pretty sure the ML-estimated Poisson's ratio of Sm₂SrAl₂Se₇ (samarium strontium aluminum selenide) is 0.27